Machine-learning estimates, not calculations

1. bixbyite Y2O3, Ti_Y substitution paired with substitutional Zr on the Y sublattice: ML-predicted HSE06 (remark: shallow levels aren't counted) E_C − ε(+1/0) 0.96 eV